According to ML-r2SCAN, Ba$_3$(ScO$_3$)P (P6$_3$/mmc) has a Θ$_D$ from the first moment of the phonon DOS of 413 K.

According to ML-r2SCAN, iron indium selenide (P-42m) has a Θ$_D$ from the first moment of the phonon DOS of 266 K.